Estimates from a network trained on simulations for known or invented materials (not simulated directly)

YGeO2N (Cmcm); ML-r2SCAN shifted to the HSE06 gap; refractive index along the c axis at 589 nm 2.07
K2BeTe2 (Ibam); ML-r2SCAN+rVV10 shifted to the HSE06 gap; refractive index along the c axis at 589 nm 2.34
SrInF5 (C2/c); ML-r2SCAN+U shifted to the HSE06 gap; refractive index along the c axis at 589 nm 1.43
Li6Ti2O7 (C2/c); ML-r2SCAN+U shifted to the HSE06 gap; refractive index along the c axis at 589 nm 1.98